GaN0.5625P0.4375/InP on GaSb(001) was studied in ML-HSE06+SOC (remark: this method failed a lab check), where its VBM of the first layer relative to the second layer equals 0.30 eV.
bilayer HfSiTe was studied in ML-r²SCAN+rVV10 (remark: this method failed a lab check), where its energy per unit area required to separate the layers equals 0.442 J/m2.
amorphous Y43La29Zr28 oxide was studied in ML-r²SCAN+rVV10 (remark: a learned potential made the glass), where its elastic modulus equals 106 GPa.
Within ML-r²SCAN with HSE06 band edges, V vacancy in NbVO5 in P21/c (remark: further charges may be stable) is found to have an ε(0/1−) − Ev of 1.93 eV.